These calculated values have been blurred a little, so none is exact

AlN, complex formed by carbon substituting for nitrogen and a nitrogen vacancy; approximate HSE06; trap level Et − Ev (+/0) 1.64 eV
GaN, complex formed by arsenic substituting for nitrogen and a gallium interstitial; approximate HSE06; trap level Et − Ev (3+/+) 2.27 eV